Estimates, from a fitted model

# ML-estimated work function [eV]
Zn1.1Sn0.9N2 (P6_3mc, no. 186): 4.55
Ti0.4V0.6C0.96 (Fm-3m, no. 225): 4.16
Nb0.95Ta0.05C0.93: 4.01
H8AuC2O2IN4: 5.24
Ir6Ca: 4.11
HgBi2Te4: 5.05
Cd12Ho: 4.14
CeB4.4025Mg1.4675: 2.79
Nb5S8: 5.09
TeH2: 4.40
EuCu: 2.87
La0.34Sr0.66B6: 2.56
Mn0.95Fe0.05B6 (Pm-3m): 4.79